Estimates, from a fitted model

For each compound: ML-estimated band gap E_g [electron volts]; ML-estimated volume per atom [Å³]; ML-estimated melting point [K]
NiPSe0.52S2.48 = 1.53, 19.1, 1065
B5 Mg1 Na3 O10 = 4.51, 10.8, 1127
Cs4HgS0.12Se3.88HO0.5 = 1.77, 35, 736
Eu0.99Sr0.01Sm2S4 = 1.65, 24, 1941
Al0.64In0.13Ga0.2231B0.0069N = 4.17, 11.2, 2153
Ba0.94Ca0.06Ta2V2O11 (#166) = 2.40, 15.2, 1745
Cd2 Nb2 S7 = 1.39, 22, 1245
Gd1 Na1 Sm4 Te9 Zn1 = 1.11, 31, 1433
Cr1 Fe2 O12 P3 = 2.35, 11.8, 1440
Cd4 Ge1 Se8 Ti1 = 1.51, 26, 1100
Cu8 Ge1 Se12 Y4 = 1.33, 21, 1296
La2 O6 Ru1 Zn1 (#12) = 0.91, 12.5, 1808
In0.05Al0.95N = 5.43, 10.7, 2505
Ag2 Ge1 Pb1 S4 = 1.81, 23, 982
Tl2Hg3O4 = 2.02, 18.7, 809
As2 Cs1 Rb1 Se8 = 1.89, 31, 707